Crystal & Symmetry & Case & Method & Result \\
\hline
Tb$_{4}$Si$_{3}$Te$_{7}$S$_{26}$ & P-1 & - & ML-DFT (r2SCAN) & κ$_{L}$ (avg., isotopically pure, 300 K, r2SCAN-BTE) 0.69 W m⁻¹ K⁻¹ \\
InGa$_{2}$Se$_{4}$ & Imm2 & - & ML-DFT (r2SCAN) & κ$_{L}$ (avg., isotopically pure, 300 K, r2SCAN-BTE) 1.53 W m⁻¹ K⁻¹ \\
Nd$_{2}$Mg$_{5}$Ga$_{2}$O$_{12}$ & P1 & calculated at 300 K & ML-DFT (r2SCAN) & isotopically pure lattice thermal conductivity 3.4 W m⁻¹ K⁻¹ \\
MnSn$_{2}$O$_{6}$ & P4$_{1}$ & temperature: 300 & ML-DFT (r2SCAN) & κ$_{L}$ (avg., isotopically pure, 300 K, r2SCAN-BTE) 19.4 W m⁻¹ K⁻¹ \\
NaTmTe$_{2}$ & R-3m & - & ML-DFT (r2SCAN) & κ$_{L}$ (avg., isotopically pure, 300 K, r2SCAN-BTE) 2.45 W m⁻¹ K⁻¹ \\
Ge$_{3}$As$_{2}$Pd$_{4}$Se$_{9}$ & P-1 & temperature: 300 & ML-r2SCAN+rVV10 & κ$_{L}$ (avg., isotopically pure, 300 K, r2SCAN-BTE) 2.45 W m⁻¹ K⁻¹ \\
BaAu$_{3}$GaS$_{4}$ & C2/c & calculated at 300 K & ML-DFT (r2SCAN) & isotopically pure lattice thermal conductivity 0.85 W m⁻¹ K⁻¹ \\
Pb$_{6}$N$_{3}$Cl$_{2}$ & Pbca & - & ML-DFT (r2SCAN) & κ$_{L}$ (avg., isotopically pure, 300 K, r2SCAN-BTE) 0.67 W m⁻¹ K⁻¹ \\
GdIn$_{2}$O$_{4}$ & R3m & calculated at 300 K & ML-DFT (r2SCAN) & isotopically pure lattice thermal conductivity 5.7 W m⁻¹ K⁻¹ \\
Sm$_{2}$Te$_{3}$ & Pnma & calculated at 300 K & ML-r2SCAN+rVV10 & isotopically pure lattice thermal conductivity 1.85 W m⁻¹ K⁻¹ \\
CdZn$_{4}$S$_{5}$ & I-4 & temperature: 300 & ML-DFT (r2SCAN) & κ$_{L}$ (avg., isotopically pure, 300 K, r2SCAN-BTE) 14.8 W m⁻¹ K⁻¹ \\
Ag$_{2}$ZnSnTe$_{3}$Se & Cm & - & ML-r2SCAN+rVV10 & κ$_{L}$ (avg., isotopically pure, 300 K, r2SCAN-BTE) 1.04 W m⁻¹ K⁻¹ \\
Mg$_{5}$Sc$_{3}$Ti$_{5}$Ga$_{5}$Fe$_{2}$O$_{30}$ & P-1 & - & ML-DFT (r2SCAN) & κ$_{L}$ (avg., isotopically pure, 300 K, r2SCAN-BTE) 7.2 W m⁻¹ K⁻¹ \\
Cd$_{2}$CoO$_{3}$ & Immm & calculated at 300 K & ML-DFT (r2SCAN) & isotopically pure lattice thermal conductivity 7.1 W m⁻¹ K⁻¹ \\
BeNbZn$_{3}$Se$_{5}$ & P-43m & - & ML-r2SCAN+rVV10 & κ$_{L}$ (avg., isotopically pure, 300 K, r2SCAN-BTE) 6.1 W m⁻¹ K⁻¹ \\
CaZn$_{2}$O$_{3}$ & Pnma & - & ML-DFT (r2SCAN) & κ$_{L}$ (avg., isotopically pure, 300 K, r2SCAN-BTE) 7.3 W m⁻¹ K⁻¹ \\
MgAlSiN$_{3}$ & Cc & temperature: 300 & ML-DFT (r2SCAN) & κ$_{L}$ (avg., isotopically pure, 300 K, r2SCAN-BTE) 74 W m⁻¹ K⁻¹ \\
Cd$_{4}$Se$_{3}$S & Pmn2$_{1}$ & - & ML-DFT (r2SCAN) & κ$_{L}$ (avg., isotopically pure, 300 K, r2SCAN-BTE) 5.6 W m⁻¹ K⁻¹ \\
La2AlAsO9 & P2/c & temperature: 300 & ML-DFT (r2SCAN) & κ$_{L}$ (avg., isotopically pure, 300 K, r2SCAN-BTE) 2.59 W m⁻¹ K⁻¹ \\
AgGaSnS4 & I-4 & at 300 K & ML-DFT (r2SCAN) & isotopically pure lattice thermal conductivity 2.42 W m⁻¹ K⁻¹ \\
Mg2CaF6 & Pnnm & temperature: 300 & ML-DFT (r2SCAN) & κ$_{L}$ (avg., isotopically pure, 300 K, r2SCAN-BTE) 6.2 W m⁻¹ K⁻¹ \\
NiGa(ScO$_{3}$)$_{2}$ & P-1 & calculated at 300 K & ML-r2SCAN+U & isotopically pure lattice thermal conductivity 8.5 W m⁻¹ K⁻¹ \\
MgGa$_{2}$O$_{4}$ & P2$_{1}$/c & calculated at 300 K & ML-DFT (r2SCAN) & isotopically pure lattice thermal conductivity 4.4 W m⁻¹ K⁻¹ \\
KNaMoP$_{7}$ & Pbca & temperature: 300 & ML-DFT (r2SCAN) & κ$_{L}$ (avg., isotopically pure, 300 K, r2SCAN-BTE) 0.69 W m⁻¹ K⁻¹ \\